Surrogate-model predictions

ML-predicted HSE06 gives interstitial Cu next to interstitial F in monoclinic HfO2 (space group P21/c) a pairing energy for neutral pair from neutral constituents (> 0 is attractive) of 4.36 eV.